ML-r2SCAN+U predicts that CaFeScO4 (Cmcm) (at 300 K) has a heat-carrier mean free path (median) of 33.1 nm.
ML-r2SCAN gives the neutral N vacancy in Zr3SiN2 (P6_3/mmc) a vacancy-induced change in total magnetic moment of -0.003 Bohr magnetons.
ML-r2SCAN predicts that ScIrGa2 (Cmcm) has a reflectance (λ = 450 nm) of 46.9 %.
ML-r2SCAN predicts that LaZn2Pd5 (Immm) has a volume-normalised absorption cross-section of a small spherical particle in water over 400–700 nm of 15.5 μm²/μm³.
ML-r2SCAN+rVV10 gives Ca(001) in contact with LiTaO3(10−10) (remark: this method failed a lab check) a work of adhesion Wad (at most 2γ_metal) of 1.08 J/m².
ML-r2SCAN with HSE06 band edges predicts that a substitutional Ni impurity at the Lu site in LuBiO3 (Pnma) (under the most favorable growth conditions for the defect) (remark: further charges may be stable) has a formation energy at the VBM for charge state +1 of 1.18 eV.
ML-r2SCAN+SOC predicts that RbNbSeS (P6_3mc) has a spin-splitting parameter α of the conduction band of 0.1511 eV Å.
ML-HSE06 gives Sr3As4O12Cl2 (P-3) an estimated Eg (direct) of 5.36 eV.